Surrogate-model predictions

According to ML-estimated r2SCAN+rVV10, Fm-3m ThP(100) on I4/mcm Hf2Ge(211) has a work of separation of 2.04 J/m².